These calculated values have been blurred a little, so none is exact

Q: What does approximate HSE06 give for a complex of La on the Hf site and La on the Zr site in HfZrO4 (Pc, #7) (ordered alloy phase) (remark: the host may rearrange around La_Hf–La_Zr(+1); the host may rearrange around La_Hf(+1))?
A: The association energy for (La_Hf–La_Zr)⁺ from La_Hf⁺ + La_Zr⁰ (energy cost of separating the pair) is 1.16 eV.